Calculated results with some random noise added

{"formula": "ferroelectric orthorhombic hafnia", "case": "Sc dopant on a Hf site paired with a La dopant on a Hf site", "xc": "approximate HSE06", "remark": "the host may rearrange around La_Hf–Sc_Hf(+2); the host may rearrange around La_Hf–Sc_Hf(+1)", "transition level above valence band (+2/+1) [eV]": -0.28}
{"formula": "gallium nitride", "case": "Cd dopant on a Ga site paired with a C dopant on a Ga site", "xc": "approximate HSE06", "binding energy (positive if they attract) (Fermi level at the conduction band's bottom) [eV]": 1.21}
{"formula": "silicon", "case": "C substitutional paired with an Au substitutional", "xc": "approximate HSE06", "transition level above valence band (0/-1) [eV]": -0.07}
{"formula": "aluminum nitride", "case": "H at an interstitial site paired with a C dopant on a N site", "xc": "approximate HSE06", "binding energy (positive if they attract) (C_N(0) + H_i(+1) → C_N–H_i(+1)) [eV]": 1.36}
{"formula": "ordered Hf0.5Zr0.5O2", "sg": "Pc", "case": "Y dopant on a Hf site paired with an Al dopant on a Zr site, an ordered alloy", "xc": "approximate HSE06", "binding energy (positive if they attract) (Fermi level at mid-gap) [eV]": -0.12}
{"formula": "baddeleyite (zirconium dioxide)", "case": "F at an interstitial site paired with a N dopant on an O site", "xc": "approximate HSE06", "remark": "N_O–F_i(0) can rearrange into a lower defect; N_O–F_i can rearrange into a lower defect; F_i can rearrange into a lower defect", "binding energy (positive if they attract) (N_O(+1) + F_i(-1) → N_O–F_i(0)) [eV]": 1}
{"formula": "4H-SiC", "sg": "P63mc", "case": "B on Si's site next to a vacancy of Si", "xc": "approximate HSE06", "remark": "B_Si–v_Si can rearrange into a lower defect", "transition level above valence band (-1/-2) [eV]": 1.53}
{"formula": "alpha-aluminum oxide", "case": "C dopant on an O site paired with a C dopant on an O site", "xc": "approximate HSE06", "remark": "a level of C_O–C_O may be missing", "binding energy (positive if they attract) (C_O(-1) + C_O(0) → C_O–C_O(-1)) [eV]": 2.75}